compound & symmetry & theory & cohesive energy per atom [eV atom⁻¹] \\
\hline
Ag3BiSe3 & R3c & ML-r²SCAN+rVV10 & 3.07 \\
BiGaZnNa & Cm & ML-r2SCAN & 2.09 \\
TaCs2O3F & C2/m & ML-r2SCAN & 5.50 \\
Zn3N4 & I-4m2 & ML-r2SCAN & 3.21 \\
InTi3La4 & R-3c & ML-r2SCAN & 4.00 \\
UAlSe3 & Pnma & ML-r2SCAN & 4.59 \\
Sr15Al4Zn15Ga2 & C2/m & ML-r2SCAN & 2.17 \\
VNb2Sb3Se6 & R-3m & ML-r2SCAN & 3.99 \\
Pt4Ir & R-3m & ML-r2SCAN & 5.92 \\
ErVB3C6 & Cmme & ML-r²SCAN+rVV10 & 7.08 \\
C11H15BrP2O2 & P21/m & ML-r²SCAN+rVV10 & 4.55 \\
NpLaSe2 & R-3m & ML-r2SCAN & 5.44 \\